Surrogate-model predictions

{"formula": "hexagonal Al5C3N(0001) with a zinc-blende AlSb(111)B overlayer", "xc": "surrogate r2SCAN+rVV10", "work of separation W_sep [J/m^2]": 0.8}
{"formula": "hexagonal Be(10-11) with a Td-TaIrTe4(001) overlayer", "xc": "surrogate r2SCAN+rVV10", "work of separation W_sep [J/m^2]": 0.4}
{"formula": "tetragonal HfO2(100) with a bcc Mo(100) overlayer", "xc": "surrogate r2SCAN+rVV10", "remark": "this method failed a lab check: work of separation", "work of separation W_sep [J/m^2]": 2.03}
{"formula": "NiAl(110) bonded to graphite-structured C(0001)", "xc": "surrogate r2SCAN+rVV10", "remark": "this method failed its lab check", "work of separation W_sep [J/m^2]": 0.27}